Rough figures, taken from calculations and perturbed at random

approximate DFT-HSE06 run on ferroelectric orthorhombic hafnium(IV) oxide, Y incorporated on the Hf sublattice next to F incorporated on the O sublattice finished: E(+1/0) - E_VBM = 0.32 eV
approximate DFT-HSE06 run on carbon [No. 227], vacancy finished: E(-1/-2) - E_VBM = 4.6 eV
approximate DFT-HSE06 run on aluminium nitride, Zr incorporated on the Al sublattice next to Mg incorporated on the Al sublattice finished: E(+1/0) - E_VBM = -0.07 eV
approximate DFT-HSE06 run on cubic yttrium sesquioxide, Al incorporated on the Y sublattice next to Al incorporated on the Y sublattice finished: acceptor ionization energy (0/-1) = 5.1 eV
approximate DFT-HSE06 run on alpha-Al2O3 [R-3c], Ca on Al's site next to La on Al's site finished: acceptor ionization energy (0/-1) = 1.47 eV
approximate DFT-HSE06 run on gallium mononitride, vacant Ga site next to B incorporated on the Ga sublattice (remark: B_Ga–v_Ga(+2) can rearrange into a lower defect; the host may rearrange around B_Ga–v_Ga(+2); B_Ga–v_Ga can rearrange into a lower defect) finished: E(+2/+1) - E_VBM = 0.43 eV
approximate DFT-HSE06 run on C-type scandium sesquioxide, vacant Sc site next to Al incorporated on the Sc sublattice (remark: the host may rearrange around Al_Sc–v_Sc(+1)) finished: E(+1/0) - E_VBM = 1.25 eV
approximate DFT-HSE06 run on 2H-tungsten(IV) selenide [No. 194], vacant W site next to O incorporated on the Se sublattice finished: E(-2/-3) - E_VBM = 1.55 eV